Machine-learning estimates for real and hypothetical materials

crystal & functional & remark & work of interfacial separation [J/m2] \\
\hline
hexagonal CaIn$_{2}$P$_{2}$ (0001)/monoclinic LuTaO$_{4}$ (010) & ML-r2SCAN+rVV10 & this method failed a lab check & 0.71 \\
tetragonal TiAl$_{3}$ (112)/hexagonal CdS (0001)A & ML-r2SCAN+rVV10 & this method failed a lab check & 1.39 \\
trigonal BaZnO$_{2}$ (10$\bar{1}$0)/YPbO$_{2}$ (10$\bar{1}$0) [P6$_{3}$/mmc] & ML-r2SCAN+rVV10 & this method failed a lab check & 1.49 \\
Fm-3m KF(100) on Pn-3m Ag2O(110), fit 2 & ML-r2SCAN+rVV10 & this method failed a lab check & 0.61 \\
B$_{27}$-TiB (001)/trigonal HfS$_{2}$ (0001) & ML-r2SCAN+rVV10 & this method failed a lab check & 1.73 \\
P63/mmc CuScO2(11-22) on P-62m TaAs(10-10) & ML-r2SCAN+rVV10 & this method failed a lab check & 2.47 \\
cubic NaCl (100)/orthorhombic La$_{2}$TiO$_{5}$ (100), coincidence cell 3 & ML-r2SCAN+rVV10 & this method failed a lab check & 0.71 \\
C2/m Ga2O3(100) on P63mc AlN(10-10), fit 2 & ML-r2SCAN+rVV10 & this method failed a lab check & 1.75 \\
bcc Na (100)/trigonal Hf$_{2}$N$_{2}$S (0001) & ML-r2SCAN+rVV10 & this method failed a lab check & 0.72 \\
rhombohedral CaPtF$_{6}$ (01$\bar{1}$2)/orthorhombic InI (001) & ML-r2SCAN+rVV10 & this method failed a lab check & 0.40 \\
zinc-blende AlSb (110)/orthorhombic Ca$_{3}$GeO (121) & ML-r2SCAN+rVV10 & this method failed a lab check & 1.15 \\
cubic Pd$_{3}$Sn (110)/cubic ZnS (100), coincidence cell 2 & ML-r2SCAN+rVV10 & this method failed a lab check & 1.80 \\